Surrogate-model predictions

Compound  Theory  Remark  Work of separation [J m-2]
film of fcc Ag(111) on orthorhombic IrGe(011)  estimated r2SCAN+rVV10  -  2.02
film of cubic SrMg(100) on orthorhombic PdSi(011)  estimated r2SCAN+rVV10  -  2.42
Fm-3m Pt(110) on P21/c MoO2(10-1)  estimated r2SCAN+rVV10  -  2.14
film of orthorhombic Ag2O3(010) on cubic Y2Ti2O7(110)  estimated r2SCAN+rVV10  -  1.54
film of orthorhombic Mo2C(101) on zircon-type YVO4(100)  estimated r2SCAN+rVV10  this method failed a lab check: work of separation  1.62
film of cubic Bi4Si3O12(100) on tetragonal PtS(101)  estimated r2SCAN+rVV10  -  0.5
Fm-3m PaN(100) on P4/nmm HfSiS(001)  estimated r2SCAN+rVV10  -  2.13
film of cubic LaPt2(111) on fcc Ag(100)  estimated r2SCAN+rVV10  -  2.21
film of monoclinic CuAl(11-2) on bcc Cr(100)  estimated r2SCAN+rVV10  -  2.8
Sc(0001) on Sr-ended SrMoO3(001) (cubic perovskite structure)  estimated r2SCAN+rVV10  this method has passed no lab check, and failed one on pairs that react  1.86
P4132 Ta3Al2C(110) on Pm-3m Ni3Si(110)  estimated r2SCAN+rVV10  -  5.39
film of monoclinic Co2Al9(001) on cubic LaMg2(100)  estimated r2SCAN+rVV10  -  2.34
film of cubic TiC(100) on tetragonal V5Si3(100)  estimated r2SCAN+rVV10  -  3.51
film of tetragonal BaSe3(001) on orthorhombic MgSiN2(010)  estimated r2SCAN+rVV10  -  0.77
Pt(111)/Mo2N(101) (anti-anatase type)  estimated r2SCAN+rVV10  this method has passed no lab check, and failed one on pairs that react  3.96
film of cubic SrPd2(110) on cubic ZnAl2O4(110)  estimated r2SCAN+rVV10  this method failed a lab check: work of separation  1.88